Approximate values: calculated results with some random noise added.

The approximate HSE06 functional places the (1+/0) level relative to the valence band maximum for Mg on Si's site next to interstitial O in β-Si3N4 (P63/m) (remark: Mg_Si–O_i(+1) can rearrange into a lower defect; Mg_Si–O_i(0) can rearrange into a lower defect; Mg_Si–O_i can rearrange into a lower defect) at about 0.63 eV.
In this work, the (1+/0) level relative to the valence band maximum for the (Mg_Si–C_O) defect complex in low quartz (SiO2) (remark: C_O–Mg_Si(+1) may not be converged) at the approximate r2SCAN level is about 3.5 eV.
With the approximate HSE06 functional, the (2+/1+) level relative to the valence band maximum for the (O_i–F_O) defect complex in β-Ga2O3 (C2/m) (remark: the host may rearrange around F_O–O_i(+2); the host may rearrange around F_O–O_i(+1)) works out to 1.12 eV.
Question: For the (N_O–F_O) defect complex in wurtzite ZnO (P6_3mc) (remark: F_O–N_O(+5) has rearranged away from the named sites; F_O–N_O(+5) may not be converged), what is the (5+/1+) level relative to the valence band maximum in approximate HSE06? Answer: 0.69 eV.
The (5+/3+) level relative to the valence band maximum for the (V_Ga–S_O) defect complex in β-Ga2O3 (remark: S_O–v_Ga(+5) may not be converged; S_O–v_Ga(+3) can rearrange into a lower defect; S_O–v_Ga can rearrange into a lower defect), according to approximate r2SCAN, is about 0.5 eV.
The approximate r2SCAN functional places the (2+/0) level relative to the valence band maximum for the (N_i–F_O) defect complex in monoclinic HfO2 (P2_1/c) (remark: F_O–N_i can rearrange into a lower defect) at about 1.54 eV.
The (2-/4-) level relative to the valence band maximum that approximate r2SCAN assigns to Mg on Al's site next to Si on Al's site in α-Al2O3 (R-3c) (remark: some electrons of Mg_Al–Si_Al(-4) may be the host's own) is about 7.59 eV.
As for the (V_N–C_Si) defect complex in beta-Si3N4 (remark: C_Si–v_N can rearrange into a lower defect), the (1+/0) level relative to the valence band maximum with approximate r2SCAN comes out at 2.50 eV.
